1. C₁₄H₁₁O₄Rb (C2/c, #15): ML-r2SCAN+rVV10 E_form -0.35 eV/atom